HfGeSe4 (P21/c) / ML-hybrid DFT (HSE06) / predicted band gap 1.32 eV
Rb6Na2SBrCl3O4 (P21) / ML-hybrid DFT (HSE06) / predicted band gap 4.37 eV
Fe3SbO8 (No. 186) / ML-hybrid DFT (HSE06) / predicted band gap 0.33 eV
LaAs3S6 (Pccn) / ML-hybrid DFT (HSE06) / predicted band gap 1.63 eV
Na2RhTe3 (C2/m) / ML-G0W0 with spin-orbit coupling / predicted band gap 0.68 eV
K2Y2S3 (No. 166) / ML-hybrid DFT (HSE06) / predicted band gap 0.00 eV
Cs8AuTl3In5Bi3 (No. 161) / ML-DD-r2SCANH with spin-orbit coupling / predicted band gap 1.12 eV
Hf3Ti2O (Pm) / ML-hybrid DFT (HSE06) / predicted band gap 0.00 eV
Hg3GeP2Se2 (No. 115) / ML-hybrid DFT (HSE06) / predicted band gap 0.08 eV
LiIn5Bi3PdRh (No. 12) / ML-hybrid DFT (HSE06) / predicted band gap 0.00 eV
Ni(C4H4B8)(SCB)2·2H2O (No. 2) / ML-hybrid DFT (HSE06) / predicted band gap 2.74 eV
MgPdPt4Sb (P4/mmm) / ML-hybrid DFT (HSE06) / predicted band gap 0.00 eV
NaCa4InS6 (No. 12) / ML-hybrid DFT (HSE06) / predicted band gap 3.08 eV
NaAg2F3 (No. 59) / ML-hybrid DFT (HSE06) / predicted band gap 2.05 eV
WV4Zn (F-43m) / ML-hybrid DFT (HSE06) / predicted band gap 0.00 eV
copper bismuthate (Bi2CuO4) (No. 108) / ML-hybrid DFT (HSE06) / predicted band gap 2.94 eV